Predictions of a model fitted to DFT (not calculations)

Cd3LaSe4 (space group Cmmm) | ML-r2SCAN+rVV10 | E_form -1.06 eV atom⁻¹
CH3O3PPb (space group R-3, rhombohedral) | ML-r2SCAN+rVV10 | E_form -1.19 eV atom⁻¹
Zn3FeS3 (space group P1) | ML-LDA | E_form -0.54 eV atom⁻¹
Ge7Hf10 (space group P-31m, trigonal) | ML-r2SCAN | E_form -0.77 eV atom⁻¹
B3InO9Sr3 (space group R-3, rhombohedral) | ML-r2SCAN | E_form -2.86 eV atom⁻¹
CsMgScS3 (space group Cmcm) | ML-r2SCAN+rVV10 | E_form -1.89 eV atom⁻¹
Ag2GeLu2S6 (space group P1, triclinic) | ML-r2SCAN | E_form -1.19 eV atom⁻¹
Br2Cr2HgPt (space group P-3m1, trigonal) | ML-r2SCAN+rVV10 | E_form -0.48 eV atom⁻¹